amorphous Be0.6Ge0.4O1.2N0.13 deposited on 1L WSe2
functional: ML-r2SCAN with hybrid band edges
remark: a learned potential made the glass; this method failed a lab check
conduction-edge offset (Be0.6Ge0.4O1.2N0.13 relative to WSe2): 0.79 eV

amorphous CaHfO3 deposited on GaAs
functional: ML-r2SCAN with hybrid band edges
remark: a learned potential made the glass; this method failed a lab check
conduction-edge offset (CaHfO3 relative to GaAs): 2.06 eV

amorphous AlO1.29N0.14 deposited on AlGaAs2
functional: ML-r2SCAN with hybrid band edges
remark: a learned potential made the glass; this method failed a lab check
conduction-edge offset (Al1O1.29N0.14 relative to AlGaAs2): 1.23 eV

amorphous Ge0.6Al0.4O1.1N0.47 deposited on InAs
functional: ML-r2SCAN with hybrid band edges
remark: a learned potential made the glass; this method failed a lab check
conduction-edge offset (Ge0.6Al0.4O1.1N0.47 relative to InAs): 2.35 eV

amorphous Tm0.9La0.1O1.5 deposited on 4H-SiC
functional: ML-r2SCAN with hybrid band edges
remark: a learned potential made the glass; this method failed a lab check; 4f levels left out
conduction-edge offset (Tm0.9La0.1O1.5 relative to 4H-SiC): -0.02 eV

amorphous Ca0.7Ga0.3O0.99N0.11 deposited on GaN
functional: ML-r2SCAN with hybrid band edges
remark: a learned potential made the glass; this method failed a lab check
conduction-edge offset (Ca0.7Ga0.3O0.99N0.11 relative to GaN): 0.81 eV

amorphous Be0.8Al0.2O1.1 deposited on GaN
functional: ML-r2SCAN with hybrid band edges
remark: a learned potential made the glass; this method failed a lab check
conduction-edge offset (Be0.8Al0.2O1.1 relative to GaN): 2.99 eV

amorphous Zr0.8Ta0.2O2.1 deposited on 4H-SiC
functional: ML-r2SCAN with hybrid band edges
remark: a learned potential made the glass; this method failed a lab check
conduction-edge offset (Zr0.8Ta0.2O2.1 relative to 4H-SiC): 0.30 eV

amorphous Ba2Ta2O7 on InGaAs2
functional: ML-r2SCAN with hybrid band edges
remark: a learned potential made the glass; this method failed a lab check
conduction-edge offset (Ba2Ta2O7 relative to InGaAs2): 2.75 eV

amorphous Ti0.6P0.4O2.2 deposited on GaN
functional: ML-r2SCAN with hybrid band edges
remark: a learned potential made the glass; this method failed a lab check
conduction-edge offset (Ti0.6P0.4O2.2 relative to GaN): 1.35 eV

amorphous Tb0.7Hf0.3O1.41N0.16 deposited on Si
functional: ML-r2SCAN with hybrid band edges
remark: a learned potential made the glass; this method failed a lab check; 4f levels left out
conduction-edge offset (Tb0.7Hf0.3O1.41N0.16 relative to Si): 1.54 eV

amorphous Sr0.9Si0.1O1.1 deposited on GaN
functional: ML-r2SCAN with hybrid band edges
remark: a learned potential made the glass; this method failed a lab check
conduction-edge offset (Sr0.9Si0.1O1.1 relative to GaN): 1.38 eV

amorphous Al0.9Ta0.1O1.6 on Ge
functional: ML-r2SCAN with hybrid band edges
remark: a learned potential made the glass; this method failed a lab check
conduction-edge offset (Al0.9Ta0.1O1.6 relative to Ge): 2.84 eV

amorphous Tm2Ti2O7 deposited on 1L WS2
functional: ML-r2SCAN with hybrid band edges
remark: a learned potential made the glass; this method failed a lab check; 4f levels left out
conduction-edge offset (Tm2Ti2O7 relative to WS2): 1.40 eV

amorphous Ge0.9Zn0.1O1.9 deposited on SiGe
functional: ML-r2SCAN with hybrid band edges
remark: a learned potential made the glass; this method failed a lab check
conduction-edge offset (Ge0.9Zn0.1O1.9 relative to SiGe): 0.68 eV

amorphous Hf0.9Ga0.1O1.95 deposited on GaN
functional: ML-r2SCAN with hybrid band edges
remark: a learned potential made the glass; this method failed a lab check
conduction-edge offset (Hf0.9Ga0.1O1.95 relative to GaN): 1.82 eV

amorphous NbTaO5 deposited on 1L MoS2
functional: ML-r2SCAN with hybrid band edges
remark: a learned potential made the glass; this method failed a lab check
conduction-edge offset (NbTaO5 relative to MoS2): 0.64 eV

amorphous Mg0.7Ta0.3Fe2.15 deposited on 4H-SiC
functional: ML-r2SCAN with hybrid band edges
remark: a learned potential made the glass; this method failed a lab check
conduction-edge offset (Mg0.7Ta0.3Fe2.15 relative to 4H-SiC): 0.23 eV

amorphous Y0.6Si0.4O1.24N0.31 deposited on 1L MoS2
functional: ML-r2SCAN with hybrid band edges
remark: a learned potential made the glass; this method failed a lab check
conduction-edge offset (Y0.6Si0.4O1.24N0.31 relative to MoS2): 2.97 eV

amorphous AlO1.09N0.27 deposited on AlGaAs2
functional: ML-r2SCAN with hybrid band edges
remark: a learned potential made the glass; this method failed a lab check
conduction-edge offset (Al1O1.09N0.27 relative to AlGaAs2): 1.12 eV

amorphous Er0.7Ti0.3O1.2N0.3 on GaN
functional: ML-r2SCAN with hybrid band edges
remark: a learned potential made the glass; this method failed a lab check; 4f levels left out
conduction-edge offset (Er0.7Ti0.3O1.2N0.3 relative to GaN): 1.03 eV

amorphous Ba0.9Ge0.1O1.1 on 4H-SiC
functional: ML-r2SCAN with hybrid band edges
remark: a learned potential made the glass; this method failed a lab check
conduction-edge offset (Ba0.9Ge0.1O1.1 relative to 4H-SiC): -0.33 eV

amorphous Sn0.9In0.1O1.95 deposited on Si
functional: ML-r2SCAN with hybrid band edges
remark: a learned potential made the glass; this method failed a lab check
conduction-edge offset (Sn0.9In0.1O1.95 relative to Si): -1.45 eV

amorphous Ho0.6Ca0.4O1.3 deposited on GaN
functional: ML-r2SCAN with hybrid band edges
remark: a learned potential made the glass; this method failed a lab check; 4f levels left out
conduction-edge offset (Ho0.6Ca0.4O1.3 relative to GaN): 1.27 eV